Estimated by a model fitted to DFT

Ge(111) (Fd-3m) covered by Ru(0001) (P63/mmc); ML-estimated r²SCAN+rVV10 (remark: this method failed a lab check: work of separation); work of separation 3.1 J/m^2